Machine-learning estimates, not calculations

A lanthanum-for-gallium substitution next to lithium in an interstitial position in GaN (gallium mononitride) was studied in ML-estimated hybrid DFT (HSE06), where its E_b (E_F at midgap, energy released on pairing) equals 0.19 eV.
A sodium-for-zirconium substitution next to beryllium in an interstitial position in monoclinic zirconium(IV) oxide [P2₁/c] was studied in ML-hybrid DFT (HSE06), where its E_b (Na(Zr)′ + Beᵢ•• -> (Na(Zr)-Beᵢ)•, energy released on pairing) equals 1.01 eV.
Within surrogate hybrid DFT (HSE06), W on Sn's site next to interstitial Mn in rutile SnO2 [P42/mnm] is found to have an E_b (E_F at the CBM, energy released on pairing) of 0.76 eV.
Within ML-hybrid DFT (HSE06), a selenium-for-fluorine substitution next to a tungsten-for-calcium substitution in α-calcium difluoride (remark: shallow levels aren't counted) is found to have a charge-state transition level (2+/+) referenced to the VBM of 2.92 eV.
A chromium-for-carbon substitution next to an oxygen-for-carbon substitution in 3C-carborundum [F-43m] was studied in estimated hybrid DFT (HSE06), where its E_b (Cr(C)× + O(C)× -> (Cr(C)-O(C))×, energy released on pairing) equals 1.17 eV.
A magnesium-for-molybdenum substitution next to a manganese-for-molybdenum substitution in molybdenite (moly disulfide) [P6₃/mmc] was studied in ML-estimated hybrid DFT (HSE06), where its E_b (neutral pair from neutral constituents, energy released on pairing) equals 0.85 eV.
In on B's site next to In on B's site in h-BN [P63/mmc] was studied in estimated hybrid DFT (HSE06) (remark: shallow levels aren't counted), where its charge-state transition level (-/2-) referenced to the VBM equals 4.94 eV.
Within surrogate hybrid DFT (HSE06), a silver substitutional next to vanadium in an interstitial position in Si (elemental silicon) is found to have an E_b (E_F at midgap, energy released on pairing) of 1.63 eV.
Within ML-predicted hybrid DFT (HSE06), chromium in an interstitial position next to sodium in an interstitial position in cubic diamond (carbon) is found to have an E_b (Crᵢ′ + Naᵢ• -> (Crᵢ-Naᵢ)×, energy released on pairing) of 2.46 eV.
Within surrogate hybrid DFT (HSE06), an iron-for-silicon substitution next to potassium in an interstitial position in alpha-quartz silicon(IV) oxide [P3₂21] is found to have an E_b (E_F at midgap, energy released on pairing) of 1.28 eV.
Li on In's site next to N on O's site in bixbyite In2O3 [Ia-3] was studied in estimated hybrid DFT (HSE06), where its E_b (Fermi level at the host's own trapped hole's level, energy released on pairing) equals 3.48 eV.
A nitrogen-for-sulfur substitution next to a zinc-for-tungsten substitution in tungstenite (tungsten(IV) sulfide) [P6₃/mmc] was studied in ML-predicted hybrid DFT (HSE06), where its E_b (N(S)′ + Zn(W)′′ -> (N(S)-Zn(W))′′′, energy released on pairing) equals -0.92 eV.
Within surrogate hybrid DFT (HSE06), Sc migration by the interstitial mechanism in WSe2 [P63/mmc] (bulk 2H, charge +3) is found to have a migration barrier of 1.38 eV.
Within ML-estimated hybrid DFT (HSE06), Sb on Sc's site next to Ti on Sc's site in cubic Sc2O3 [Ia-3] is found to have an E_b (E_F at the CBM, energy released on pairing) of -0.01 eV.
Within ML-estimated DFT (r2SCAN), interstitial vanadium diffusion in InP (indium monophosphide) (charge state 0) is found to have a migration barrier of 1.06 eV.
A carbon-for-oxygen substitution next to copper in an interstitial position in hexagonal lanthanum sesquioxide [P-3m1] was studied in ML-predicted hybrid DFT (HSE06), where its E_b (C(O)•••• + Cuᵢ• -> (C(O)-Cuᵢ)•••••, energy released on pairing) equals 0.16 eV.
Within ML-predicted hybrid DFT (HSE06), a sulfur-for-oxygen substitution next to an yttrium-for-zirconium substitution in monoclinic ordered Hf₀.₅Zr₀.₅O₂ [Pc] (chemically ordered alloy) is found to have an E_b (S(O)′′ + Y(Zr)′ -> (S(O)-Y(Zr))′′′, energy released on pairing) of 0.06 eV.
A selenium-for-oxygen substitution next to a zirconium-for-magnesium substitution in MgO (magnesium monoxide) was studied in ML-estimated hybrid DFT (HSE06) (remark: shallow levels aren't counted), where its charge-state transition level (3+/2+) under the CBM equals 6.39 eV.
Within ML-hybrid DFT (HSE06), a phosphorus-for-aluminum substitution next to hydrogen in an interstitial position in AlN (aluminium nitride) is found to have an E_b (P(Al)•• + Hᵢ• -> (P(Al)-Hᵢ)•••, energy released on pairing) of -0.95 eV.
Within ML-estimated hybrid DFT (HSE06), a gallium-for-zinc substitution next to a magnesium-for-zinc substitution in ZnO (zinc monoxide) is found to have an E_b (Ga(Zn)• + Mg(Zn)× -> (Ga(Zn)-Mg(Zn))•, energy released on pairing) of -0.02 eV.
An indium–zinc divacancy in monoclinic InGaZnO₄ (indium gallium zinc oxide) [P2/m] (chemically ordered alloy) was studied in surrogate hybrid DFT (HSE06) (remark: shallow levels aren't counted), where its charge-state transition level (4-/5-) referenced to the VBM equals 2.47 eV.
Within ML-predicted hybrid DFT (HSE06), a phosphorus-for-gallium substitution next to lithium in an interstitial position in GaAs (gallium monoarsenide) (remark: shallow levels aren't counted) is found to have a charge-state transition level (3+/+) referenced to the VBM of 0.33 eV.
Within ML-predicted hybrid DFT (HSE06), P on Al's site next to a vacancy of O in alpha-Al2O3 [R-3c] (remark: shallow levels aren't counted) is found to have a charge-state transition level (4+/2+) referenced to the VBM of 2.36 eV.
Within ML-hybrid DFT (HSE06), In on Ge's site next to interstitial Cu in diamond-cubic Ge [Fd-3m] is found to have an E_b (In(Ge)′ + Cuᵢ• -> (In(Ge)-Cuᵢ)×, energy released on pairing) of 0.37 eV.